Machine-learning estimates, not calculations

crystal, theory, remark, result
Ir(111) on W2B(101) (CuAl2 structure), surrogate r²SCAN+rVV10, "this method has passed no lab check, and failed one on pairs that react", reversible work per unit area to separate the interface into two free surfaces 5.6 J/m2
Rb₂PtCl₆(100) with a Ti₅Si₄(101) overlayer, surrogate r²SCAN+rVV10, this method failed a lab check: work of separation, work per unit area to separate the interface into two free surfaces 0.7 J/m2